## Sr2PtIn2BiAs2 (#156), (11-20) face
ML-r2SCAN+rVV10 results
work function: 3.79 eV